Estimates for ideal, clean interfaces

estimated r2SCAN+rVV10 predicts that the cubic CuAu₃(110)/rhombohedral PtCoO₂(011̄2) interface has a work per unit area to separate the interface into two free surfaces of 1.73 J m⁻².

estimated r2SCAN+rVV10 gives the tetragonal FeNi(001)/rhombohedral Bi(011̄2) interface a work per unit area to separate the interface into two free surfaces of 2.36 J m⁻².

estimated r2SCAN+rVV10 gives I4/mcm TiSb2(110) on Pm-3n V3Si(111) a work per unit area to separate the interface into two free surfaces of 3.09 J m⁻².

estimated r2SCAN+rVV10 predicts that I4/mcm Fe2B(211) on Cmce BaB2Se6(001) (remark: this method failed a lab check: work of separation) has a work per unit area to separate the interface into two free surfaces of 1.27 J m⁻².

estimated r2SCAN+rVV10 predicts that the cubic HfRu(110)/cubic SnTe(111) interface (remark: this method failed a lab check: work of separation) has a work per unit area to separate the interface into two free surfaces of 1.98 J m⁻².

estimated r2SCAN+rVV10 predicts that the cubic Cr(110)/tetragonal CaGeN₂(110) interface (remark: this method failed a lab check: work of separation) has a work per unit area to separate the interface into two free surfaces of 2.81 J m⁻².

estimated r2SCAN+rVV10 gives the rhombohedral CdCl₂(0001)/rhombohedral KDyS₂(0001) interface a work per unit area to separate the interface into two free surfaces of 0.23 J m⁻².

estimated r2SCAN+rVV10 gives the rhombohedral Ga₂O₃(101̄1)/monoclinic ScNbO₄(010) interface a work per unit area to separate the interface into two free surfaces of 1.4 J m⁻².

estimated r2SCAN+rVV10 predicts that Ag(001) on C49-structured ZrSi₂(001) (remark: this method has passed no lab check, and failed one on pairs that react) has a reversible work per unit area to separate the interface into two free surfaces of 2.08 J m⁻².

estimated r2SCAN+rVV10 predicts that the tetragonal ZrSiSe(001)/monoclinic Al₂O₃(100) interface (remark: this method failed a lab check: work of separation) has a work per unit area to separate the interface into two free surfaces of 0.3 J m⁻².

estimated r2SCAN+rVV10 predicts that the hexagonal Ti₂GaC(0001)/cubic GaN(110) interface (remark: this method failed a lab check: work of separation) has a work per unit area to separate the interface into two free surfaces of 3.58 J m⁻².

estimated r2SCAN+rVV10 gives Pnma PtSi(101) on P63/mmc WB2(0001) a work per unit area to separate the interface into two free surfaces of 4.32 J m⁻².

estimated r2SCAN+rVV10 gives the monoclinic Ga₂O₃(100)/cubic CsAu(100) interface a work per unit area to separate the interface into two free surfaces of 0.57 J m⁻².

estimated r2SCAN+rVV10 predicts that Ni(111) on MnP-structured PdSi(011) (remark: this method has passed no lab check, and failed one on pairs that react) has a reversible work per unit area to separate the interface into two free surfaces of 3.63 J m⁻².

estimated r2SCAN+rVV10 predicts that the cubic TbMg(111)/hexagonal Mg(101̄0) interface has a work per unit area to separate the interface into two free surfaces of 1.65 J m⁻².

estimated r2SCAN+rVV10 gives the cubic NdPt₂(110)/cubic HfRu(110) interface a work per unit area to separate the interface into two free surfaces of 3.65 J m⁻².

estimated r2SCAN+rVV10 predicts that the tetragonal TaRu(111)/SiC(110) [F4̄3m] interface (remark: this method failed a lab check: work of separation) has a work per unit area to separate the interface into two free surfaces of 4.23 J m⁻².

estimated r2SCAN+rVV10 predicts that the orthorhombic TaB(010)/orthorhombic Mo₂C(010) interface has a work per unit area to separate the interface into two free surfaces of 5.33 J m⁻².

estimated r2SCAN+rVV10 predicts that the cubic YB₁₂(110)/cubic LaMg₃(110) interface has a work per unit area to separate the interface into two free surfaces of 3.94 J m⁻².

estimated r2SCAN+rVV10 predicts that P4/mmm CoPt(101) on Pm-3m NbO(110) has a work per unit area to separate the interface into two free surfaces of 2.02 J m⁻².

estimated r2SCAN+rVV10 predicts that the cubic ThGe(100)/hexagonal Na₃As(0001) interface (remark: this method failed a lab check: work of separation) has a work per unit area to separate the interface into two free surfaces of 0.67 J m⁻².

estimated r2SCAN+rVV10 gives the cubic TiC(100)/hexagonal Sr(101̄0) interface a work per unit area to separate the interface into two free surfaces of 1.51 J m⁻².

estimated r2SCAN+rVV10 gives the hexagonal YSi₂(112̄0)/hexagonal Ti₂AlC(0001) interface a work per unit area to separate the interface into two free surfaces of 3.2 J m⁻².

estimated r2SCAN+rVV10 gives the cubic YMg(110)/cubic Pt(111) interface a work per unit area to separate the interface into two free surfaces of 4.46 J m⁻².